Estimates for ideal, clean interfaces

| compound | theory | remark | work of separation [J/m²] |
|---|---|---|---|
| Cu3Au(111) on ZnWO4(010) (wolframite structure) | ML-predicted r2SCAN+rVV10 | this method failed a lab check: a work of adhesion's change between two substrates | 0.8 |
| Cmcm BaPd(010)/I-43d Bi4Si3O12(100) stack | ML-predicted r2SCAN+rVV10 | this method failed a lab check: work of separation | 1.6 |
| Fd-3m LaMg2(100) on Fm-3m Co2FeAl(100) | ML-predicted r2SCAN+rVV10 | - | 3.1 |
| Fm-3m NbN(100)/Fm-3m Co2MnSn(100) stack | ML-predicted r2SCAN+rVV10 | - | 3.3 |